Machine-learning estimates, not calculations

1. orthorhombic SrN6 (011) with a cubic LaS (100) overlayer: estimated r²SCAN+rVV10 (remark: this method failed a lab check: work of separation) work of interfacial separation 0.83 J/m^2
2. tetragonal TaRu (101) with a β-Co (111) overlayer: estimated r²SCAN+rVV10 work of interfacial separation 4.6 J/m^2
3. cubic CoCr2O4 (110) with a delafossite PtCoO2 (01-12) overlayer: estimated r²SCAN+rVV10 (remark: this method failed a lab check: work of separation) work of interfacial separation 1.64 J/m^2
4. trigonal SrGeTeO6 (0001) with a hexagonal Na3As (0001) overlayer: estimated r²SCAN+rVV10 work of interfacial separation 1.42 J/m^2
5. orthorhombic ScGe2 (001) with an orthorhombic YGe3 (010) overlayer: estimated r²SCAN+rVV10 work of interfacial separation 2.09 J/m^2
6. cubic YbHg (100) with an orthorhombic YGe3 (010) overlayer: estimated r²SCAN+rVV10 work of interfacial separation 2.47 J/m^2
7. Pd (001) in contact with FeB-structured TiB (101): estimated r²SCAN+rVV10 (remark: this method has passed no lab check, and failed one on pairs that react) work of separation (WoS) 4.51 J/m^2
8. body-centered cubic W (110) with a face-centered cubic Ac (100) overlayer: estimated r²SCAN+rVV10 work of interfacial separation 2.8 J/m^2
9. monoclinic BiSe2 (100) with a cubic Na2Se (110) overlayer: estimated r²SCAN+rVV10 work of interfacial separation 0.63 J/m^2
10. cubic GaAs (100) with a MgCu2-type YNi2 (100) overlayer: estimated r²SCAN+rVV10 (remark: this method failed a lab check: work of separation) work of interfacial separation 2.64 J/m^2
11. triclinic HfZrO4 (001) [baddeleyite (001)] with a tetragonal LaOBr (001) overlayer: estimated r²SCAN+rVV10 work of interfacial separation 0.27 J/m^2
12. Fd-3m HfW2(110) on I4/mcm W2B(101): estimated r²SCAN+rVV10 work of interfacial separation 6.98 J/m^2
13. A15 Nb3Au (100) with a tetragonal CuAu (001) overlayer: estimated r²SCAN+rVV10 work of interfacial separation 4.26 J/m^2
14. Ga (010) in contact with FeB-structured TiSi (110): estimated r²SCAN+rVV10 (remark: this method has passed no lab check, and failed one on pairs that react) work of separation (WoS) 2.08 J/m^2
15. tetragonal Mo5Si3 (110) with an orthorhombic CrB (111) overlayer: estimated r²SCAN+rVV10 work of interfacial separation 4.69 J/m^2
16. Pa-3 CoS2(100) on I-42m Cu2CdSnTe4(001): estimated r²SCAN+rVV10 (remark: this method failed a lab check: work of separation) work of interfacial separation 0.54 J/m^2
17. Pm-3m CoAl(110) on P4/mmm Sr2Nb5O9(001): estimated r²SCAN+rVV10 work of interfacial separation 1.96 J/m^2
18. orthorhombic SrSnO3 (010) with a full-Heusler Co2MnSn (100) overlayer: estimated r²SCAN+rVV10 (remark: this method failed a lab check: work of separation) work of interfacial separation 2.84 J/m^2
19. B2 PrHg (110) with an orthorhombic SrSn (111) overlayer: estimated r²SCAN+rVV10 work of interfacial separation 1.38 J/m^2
20. orthorhombic YSi (111) with an orthorhombic Cu2GeTe3 (010) overlayer: estimated r²SCAN+rVV10 work of interfacial separation 1.31 J/m^2
21. orthorhombic PtGeSe (010) with a trigonal Ta2C (01-11) overlayer: estimated r²SCAN+rVV10 (remark: this method failed a lab check: work of separation) work of interfacial separation 2.04 J/m^2
22. cubic Li2Se (111) with a hexagonal Pt2B (0001) overlayer: estimated r²SCAN+rVV10 (remark: this method failed a lab check: work of separation) work of interfacial separation 0.92 J/m^2
23. orthorhombic SrZnO2 (001) with a trigonal Ti2O (10-10) overlayer: estimated r²SCAN+rVV10 (remark: this method failed a lab check: work of separation) work of interfacial separation 3.96 J/m^2
24. Ir (111) in contact with scheelite-structured CaMoO4 (001): estimated r²SCAN+rVV10 (remark: this method failed a lab check: a work of adhesion's change between two substrates) work of separation (WoS) 0.85 J/m^2